Surrogate-model predictions

Crystal & Method & Remark & Result \\
\hline
D03 LaMg$_{3}$(100) grown on tetragonal Ca$_{2}$ZnN$_{2}$(001) & estimated r2SCAN+rVV10 & this method failed a lab check: work of separation & work of separation per unit area 1.75 J m-2 \\
P-3m1 ZrSe2(0001) on I4/mmm BaO2(001) & estimated r2SCAN+rVV10 & - & work of separation per unit area 0.41 J m-2 \\
Ni(111) on Al2SiO5(101) (andalusite structure) & estimated r2SCAN+rVV10 & this method failed a lab check: a work of adhesion's change between two substrates & interface separation energy 0.97 J m-2 \\
orthorhombic ZrSi(111) grown on tetragonal Zr$_{2}$Si(101) & estimated r2SCAN+rVV10 & - & work of separation per unit area 3.6 J m-2 \\
tetragonal W$_{2}$B(101) grown on cubic MgAg(110) & estimated r2SCAN+rVV10 & - & work of separation per unit area 2.99 J m-2 \\
orthorhombic Ti$_{6}$Ge$_{5}$(011) grown on hexagonal PbI$_{2}$(0001) [4H polytype] & estimated r2SCAN+rVV10 & this method failed a lab check: work of separation & work of separation per unit area 1.01 J m-2 \\
face-centered cubic Au(111) grown on cubic TmAu(110) & estimated r2SCAN+rVV10 & - & work of separation per unit area 2.79 J m-2 \\
cubic CsF(100) grown on hexagonal InN(11$\bar{2}$0) & estimated r2SCAN+rVV10 & - & work of separation per unit area 0.85 J m-2 \\
P21/m TaSe3(001) on Fm-3m Pd(100) & estimated r2SCAN+rVV10 & - & work of separation per unit area 1.9 J m-2 \\
tetragonal Cr$_{5}$B$_{3}$(112) grown on rhombohedral KSmS$_{2}$(10$\bar{1}$4) & estimated r2SCAN+rVV10 & this method failed a lab check: work of separation & work of separation per unit area 1.72 J m-2 \\
tetragonal Cs$_{2}$HgO$_{2}$(001) grown on orthorhombic Zn$_{2}$SnO$_{4}$(001) [spinel (100)] & estimated r2SCAN+rVV10 & - & work of separation per unit area 1.07 J m-2 \\
Im-3m Fe(100) on Pnma IrSi(010) & estimated r2SCAN+rVV10 & - & work of separation per unit area 3.82 J m-2 \\